Surrogate-model predictions

ML-estimated r2SCAN+rVV10 gives Pm-3m NdHg (100) grown on Cmc21 MoP2 (111) a work of interfacial separation of 2.7 J/m^2.
ML-estimated r2SCAN+rVV10 gives Pnnm Zr2Se(010) on P-3m1 Li2CeP2(0001) (remark: this method failed a lab check: work of separation) a work of interfacial separation of 1.6 J/m^2.